Learned estimates of DFT results for real and hypothetical materials (not first-principles results).

Formula & Space group & Case & Theory & Remark & Result \\
\hline
interface of β-Al$_{0.5}$In$_{0.25}$Ga$_{1.25}$O$_{3}$ with β-Al$_{0.5}$Ga$_{1.5}$O$_{3}$ on a (010) β-Al$_{0.25}$Ga$_{1.75}$O$_{3}$ substrate & - & - & an ML model of a dielectric-dependent hybrid with spin–orbit coupling & this method failed a lab check & electron barrier from the first layer into the second 0.28 eV \\
SrPdFe(PO$_{4}$)$_{2}$ & P$\bar{1}$ & - & ML-r2SCAN+U and HSE06 & - & static dielectric constant 8.5 \\
La$_{3}$Zn$_{2}$Al & P$\bar{3}$m1 & (01$\bar{1}$4) surface & ML-r2SCAN+rVV10 & - & work function 3.20 eV \\
CoNi$_{3}$P$_{2}$ & Ibam & (1 2 1) surface & ML-RPBE & - & adsorption energy of N by RPBE 0.54 eV \\
Li$_{2}$FeScSi$_{4}$O$_{12}$ & C2 & (4 0 1) surface, from the bulk band edges & ML-HSE06 & - & ionization potential 8.71 eV \\
a-As$_{30}$Te$_{40}$S$_{30}$ (at.%) & - & - & an ML model of a learned potential & - & density 4.50 g/cm³ \\
MoV$_{7}$F$_{16}$ & Immm & - & ML-r2SCAN+U & - & shear modulus 30.3 GPa \\
La$_{2}$IrPdSi$_{4}$ & Amm2 & (1 0 2) surface & ML-RPBE & - & adsorption energy of H by RPBE -0.38 eV \\